{"formula": "Sr24Ge3ZrO32", "sg": "Pm-3m", "xc": "ML-G0W0 with spin-orbit coupling", "estimated band gap [eV]": 4.11}
{"formula": "copper metastannate", "sg": "Cc", "xc": "ML-HSE06 hybrid DFT", "estimated band gap [eV]": 2.73}
{"formula": "AgAl(SO4)2", "sg": "C2/m", "xc": "ML-HSE06 hybrid DFT", "estimated band gap [eV]": 5.59}
{"formula": "Zr2O2SeS", "sg": "P4mm", "xc": "ML-HSE06 hybrid DFT", "estimated band gap [eV]": 1.46}
{"formula": "K2MgZn2Ni2H10", "sg": "C2/m", "xc": "ML-HSE06 hybrid DFT", "estimated band gap [eV]": 1.90}
{"formula": "Rb9Sc9In4Te6SeS17", "sg": "P-1", "xc": "ML-HSE06 hybrid DFT", "estimated band gap [eV]": 2.12}
{"formula": "SnMnPF", "sg": "P4/nmm", "xc": "ML-HSE06 hybrid DFT", "estimated band gap [eV]": 0.00}
{"formula": "Fe2PtH6", "sg": "Cmce", "xc": "ML-GW (G0W0@HSE06)", "estimated band gap [eV]": 1.22}
{"formula": "K4NaMg4SbO9", "sg": "P-1", "xc": "ML-HSE06 hybrid DFT", "estimated band gap [eV]": 4.42}
{"formula": "CuMnAs2S7", "sg": "C2", "xc": "ML-HSE06 hybrid DFT", "estimated band gap [eV]": 0.09}
{"formula": "Na2NpTiSe4", "sg": "P4mm", "xc": "ML-HSE06 hybrid DFT", "estimated band gap [eV]": 0.76}
{"formula": "TlLuF6", "sg": "R-3", "xc": "ML-HSE06 hybrid DFT", "estimated band gap [eV]": 5.54}